Neural-network predictions for known or invented materials (not simulated directly):

Formula & Space group & System & Theory & Remark & Result \\
\hline
glassy silicon aluminum hafnium barium oxynitride (Si0.35Al0.32Hf0.18Ba0.15O0.676N0.676) & - & - & ML-r2SCAN with HSE06's shift & a learned potential made the glass; this method failed a lab check & predicted Tauc band gap 4.0 eV \\
β-In0.5Al1.5O3/β-In0.25Al0.75GaO3 interface on a (001) β-Al0.25In0.25Ga1.5O3 substrate & - & - & an ML model of a dielectric-dependent hybrid+SOC & this method failed a lab check & Ec(β-Al0.75In0.25GaO3) - Ec(β-Al1.5In0.5O3) -0.4 eV \\
Sr3B2S6 & C2/c & neutral S vacancy, S-rich & ML-r²SCAN & - & defect formation enthalpy ΔHf 3.8 eV \\
NiAl (110) on top of tungsten carbide-type MoC (10−11) & - & - & ML-r2SCAN+rVV10 & this method failed a lab check & work of separation W_sep 3.2 J/m^2 \\
Sr3HfSn12 & P4/mmm & - & ML-r²SCAN & - & ωp 4.5 eV \\
Al4Cr4Co4B3AuSe24 & Cmmm & (021) surface & ML-r2SCAN+rVV10 & - & specific surface energy 0.7 J/m^2 \\
Hf2PdAu3 & P4mm & (001) surface & ML-RPBE & - & E_ads of NH2 (RPBE) -0.1 eV \\
Er2ScHfRe6Ru2 & P3m1 & (11-20) surface & ML-r²SCAN & - & workfunction 4.0 eV \\